B-terminated AlB2 (0001)/Pd (111) interface | ML-r²SCAN+rVV10 (remark: this method failed a lab check) | interface separation energy 4.11 J/m2
SrLaGaSiO6 in No. 7 | ML-r2SCAN | high-frequency dielectric constant ε∞ (r2SCAN) 4.14
Na5Gd4Ge4O16F in No. 82 | ML-r²SCAN, quasi-harmonic to first order | average linear CTE at 300 K (r2SCAN) 12.6 ppm/K
Ba8SiSn2Se6S6 in R-3c, S migration by the vacancy mechanism, charge: -2, path: the easiest | ML-r²SCAN on a learned potential's paths | migration energy barrier 1.42 eV
interface of AgNbO3 with La0.5Y0.5GaO3, strained to GdScO3 (001) | an ML model of a dielectric-dependent hybrid with spin–orbit coupling (remark: this method failed a lab check) | conduction band offset Ec(La0.5Y0.5GaO3) − Ec(AgNbO3) 2.60 eV
amorphous Si11.4In11Zn9.6W4.8O63.2 | ML-r²SCAN+rVV10 (remark: a learned potential made the glass) | ρ 5.18 g/cc
Hf5PdMg4 in No. 71 | ML-r2SCAN | unscreened plasma frequency 3.01 eV
LuAc3Be4O10 in No. 1 | ML-r2SCAN | electronic contribution to the dielectric constant 3.97
P-6m2 WC(10-10) on Fm-3m RbBr(100) | ML-r²SCAN+rVV10 (remark: this method failed a lab check) | work of separation per unit area 0.29 J/m2
CaSmGa2Al2 in No. 44, (100) face | ML-r2SCAN | work function φ 3.76 eV
Rb10Nb2Bi3I10Cl17 in No. 5 | ML-r²SCAN+rVV10 | K0 13.4 GPa
Ca4Mg2Fe9Sn9 in Amm2, (102) surface | ML-PBEsol | work function φ 3.88 eV
amorphous Ta19.5Si5.4Ti5.1O69.9 | ML-r2SCAN (remark: a learned potential made the glass) | zero-frequency dielectric constant 15.7
amorphous La42Sb37Al21 oxide | ML-r2SCAN (remark: a learned potential made the glass) | formation energy E_f -2.84 eV atom⁻¹
1L-HfS2 supported on Ti (0001) | ML-r²SCAN+rVV10 with HSE06 band edges (remark: this method failed a lab check) | electron barrier height 0.56 eV
C14H13BrO3 in P-1 | ML-r2SCAN | electronic contribution to the dielectric constant 2.94
interface of KTaO3 with BiGaO3, strained to SrTiO3 (001) | an ML model of a dielectric-dependent hybrid with spin–orbit coupling (remark: this method failed a lab check) | conduction band offset Ec(BiGaO3) − Ec(KTaO3) 0.41 eV
InO3 in No. 41, (100) face | ML-r2SCAN | surface formation energy 0.61 J/m2
NaCl (001)/Pb (001) interface | ML-r²SCAN+rVV10 (remark: this method failed a lab check) | interface separation energy 0.22 J/m2
BeVCu3O5 in No. 2, (010) face, from the bulk band edges | ML-HSE06 | E_vac − E_VBM 5.95 eV
β-Ga2O3/β-Al1.5In0.5O3 on β-AlGaO3(010) | an ML model of a dielectric-dependent hybrid with spin–orbit coupling (remark: this method failed a lab check) | conduction band offset Ec(β-Al1.5In0.5O3) − Ec(β-Ga2O3) 0.77 eV
BaSnSi2O6 in No. 193, Vac_{Sn} migration, ion charge: 2, path: the easiest | ML-HSE06 on a learned potential's paths | migration energy barrier 1.74 eV
film of PtBi on Cd2SeTe (001) | ML-r2SCAN | interfacial energy per unit area (γ_int) 0.52 J/m2
Mg(OH)2 in No. 164, (0001) face | ML-r²SCAN+rVV10 | E_vac − E_VBM 4.62 eV